In place of calculations or measurements, all entries below give a machine-learned model's estimate of what the named method would yield. Some random noise has been added.

The ML-estimated HSE06 functional places the binding energy (energy released when two neutral defects form a neutral pair) for substitutional Au on the Si site directly beside the Sb-on-Si substitution in silicon at 1.26 eV.
For reference, the ML-estimated HSE06 total binding energy (energy released on assembling the neutral cluster from isolated neutral defects) for a monovacancy with one Zn and three Be substituted in its first shell in Si is 6.12 eV.
Going by ML-estimated HSE06, the binding energy (neutral pair relative to its separate neutral parts, positive if bound) for a single H interstitial directly beside substitutional vanadium in Ge should be 1.6 eV.
The ML-estimated HSE06 value of the neutral complex binding energy for a complex of the Au_Ge substitutional defect and a single F atom replacing Ge at nearest-neighbour separation in SiGe, ordered as zinc blende (the real alloy is random) is about 1.3 eV.
When interstitial vanadium next to one B atom in place of a host Ge atom in SiGe is treated with ML-estimated HSE06, the pair dissociation energy (energy needed to split the neutral pair into isolated neutral defects) is 1.0 eV.
As for one S atom in an interstitial position added to a vacancy decorated with two C on adjacent substitutional sites in silicon (remark: all defects neutral), the interstitial-to-cluster binding energy with ML-estimated HSE06 comes out at 4.8 eV.
When an interstitial Ag atom next to the H-on-Ge substitution in SiGe (F-43m) is treated with ML-estimated HSE06, the neutral-pair binding energy is 3.2 eV.
In this work, the neutral-pair binding energy (positive when the pair is more stable than its separate neutral parts) for a pair of adjacent defects in germanium comprising a single Pd atom replacing Ge and substitutional Co on the Ge site at the ML-estimated HSE06 level is 0.3 eV.
For the defect in Si (Fd-3m) made by adding interstitial Ni to a vacancy with four Be on neighbouring lattice sites, ML-estimated HSE06 gives the capture energy (drop in energy on adding one neutral interstitial to the neutral cluster) as 1.8 eV.
We report the ML-estimated HSE06 sequential binding energy (energy with which the preformed neutral cluster holds one further neutral interstitial) for a single Na interstitial trapped by a cluster of four Bi substituted next to a vacancy in germanium as 0.8 eV.
Next is SiGe (F-43m) with interstitial Zr sitting right next to substitutional Re on the Ge site, where ML-estimated HSE06 puts the binding energy (neutral pair relative to its separate neutral parts, positive if bound) at 2.1 eV.
The table lists the ML-estimated HSE06 full dissociation energy (cost of separating the cluster into a vacancy and individual dopants, all neutral) for the SbTe2V cluster in silicon as about 7.3 eV.
If you need the pair binding strength (energy by which the neutral pair lies below its separate neutral constituents) for the nearest-neighbour configuration of substitutional N and Hf on the Ge sublattice in Ge (Fd-3m), ML-estimated HSE06 gives 2.6 eV.
We report the ML-estimated HSE06 binding energy (neutral pair relative to its separate neutral parts, positive if bound) for the nearest-neighbour pair of the Li_Si substitutional defect and an extra Ru atom between lattice sites in Si (Fd-3m) as 2.84 eV.
Q: What is the ML-estimated HSE06 pair binding strength (energy by which the neutral pair lies below its separate neutral constituents) for a substitutional Cr atom as a nearest neighbour of the H_Ge substitutional defect in germanium? A: 1.3 eV.
The predicted association energy (energy released on pairing, with all species neutral) for Co substituting for Ge and the Cu_Si substitutional defect on neighbouring sites in SiGe (F-43m), using ML-estimated HSE06, is 0.2 eV.
As for an extra N atom between lattice sites in the first coordination shell of Sc occupying one Si site in SiGe, ordered as zinc blende (the real alloy is random), the pair binding energy (energy of the isolated neutral defects minus that of the neutral pair) with ML-estimated HSE06 comes out at about 1.6 eV.
